Estimates for ideal, clean interfaces

{"compound": "C2/m Nb₂Se (001) on P2/c magnesium tungstate (110)", "method": "surrogate r2SCAN+rVV10", "remark": "this method failed a lab check: work of separation", "W_sep [J/m2]": 0.78}
{"compound": "Fm-3m TbTe(100) on Pm-3m LaPd3(111)", "method": "surrogate r2SCAN+rVV10", "W_sep [J/m2]": 1.48}
{"compound": "Pm-3m trinickel silicide (110) on R-3m thallium bismuth sulfide (10-14)", "method": "surrogate r2SCAN+rVV10", "remark": "this method failed a lab check: work of separation", "W_sep [J/m2]": 2.29}
{"compound": "Pm-3m barium zirconate (100) on Pbca palladium diselenide (001)", "method": "surrogate r2SCAN+rVV10", "W_sep [J/m2]": 0.66}